A fitted model's guesses for possibly hypothetical materials:

At the ML-r2SCAN+rVV10 with HSE06 band edges level, Fm-3m Pt(110) on P3121 Te(10-10) (remark: this method failed a lab check) shows an electron barrier height of 0.27 eV.